Estimated by a model fitted to DFT

P-43m Cu3VSe4(110) on Fm-3m PbTe(110)
functional: surrogate r2SCAN+rVV10
work per unit area to separate the interface into two free surfaces: 0.7 J m⁻²

cubic Nb(111) on a cubic GaAs(100) substrate
functional: surrogate r2SCAN+rVV10
remark: this method failed a lab check: work of separation
work per unit area to separate the interface into two free surfaces: 3.5 J m⁻²

cubic Cu(100) on an orthorhombic Cr3C2(001) substrate
functional: surrogate r2SCAN+rVV10
work per unit area to separate the interface into two free surfaces: 3.8 J m⁻²

orthorhombic MgB4(100) on a rhombohedral AlF3(10-11) substrate
functional: surrogate r2SCAN+rVV10
work per unit area to separate the interface into two free surfaces: 0.8 J m⁻²

Pd(111) in contact with MoO2(010)
functional: surrogate r2SCAN+rVV10
remark: this method has passed no lab check, and failed one on pairs that react
reversible work per unit area to separate the interface into two free surfaces: 1.3 J m⁻²

tetragonal K2PtCl4(201) on an orthorhombic InPO4(010) substrate
functional: surrogate r2SCAN+rVV10
work per unit area to separate the interface into two free surfaces: 0.8 J m⁻²

tetragonal Hf3Ge2(100) on a cubic RbF(100) substrate
functional: surrogate r2SCAN+rVV10
remark: this method failed a lab check: work of separation
work per unit area to separate the interface into two free surfaces: 0.9 J m⁻²

F-43m ZnS(110) on Fm-3m NaCl(110)
functional: surrogate r2SCAN+rVV10
work per unit area to separate the interface into two free surfaces: 0.8 J m⁻²

Pm-3m NbIr3(111) on Fm-3m Cu(111)
functional: surrogate r2SCAN+rVV10
work per unit area to separate the interface into two free surfaces: 4 J m⁻²

tetragonal ScPO4(100) on a tetragonal TbPO4(100) substrate
functional: surrogate r2SCAN+rVV10
work per unit area to separate the interface into two free surfaces: 1.8 J m⁻²

cubic Ag(110) on a cubic ThRh3(100) substrate
functional: surrogate r2SCAN+rVV10
work per unit area to separate the interface into two free surfaces: 2.8 J m⁻²

cubic Nb(110) on a tetragonal Sr4P2O(110) substrate
functional: surrogate r2SCAN+rVV10
remark: this method failed a lab check: work of separation
work per unit area to separate the interface into two free surfaces: 1.1 J m⁻²

CuPd(110) in contact with VC(001)
functional: surrogate r2SCAN+rVV10
remark: this method has passed no lab check, and failed one on pairs that react
reversible work per unit area to separate the interface into two free surfaces: 2.7 J m⁻²

Ta(110) in contact with HfSiO4(100)
functional: surrogate r2SCAN+rVV10
remark: this method failed a lab check: a work of adhesion's change between two substrates
reversible work per unit area to separate the interface into two free surfaces: 1.6 J m⁻²

Im-3m Li(100) on P6/mmm SrAg5(0001)
functional: surrogate r2SCAN+rVV10
work per unit area to separate the interface into two free surfaces: 1.7 J m⁻²

cubic Nb(100) on a cubic CoSi(100) substrate
functional: surrogate r2SCAN+rVV10
work per unit area to separate the interface into two free surfaces: 4 J m⁻²